Output of a DFT surrogate:

Within ML-r2SCAN with HSE06 band edges, Se on Mg's site in MgAl2Se4 in P2 (remark: further charges may be stable) is found to have a transition level above valence band (0/-1) of 1.9 eV.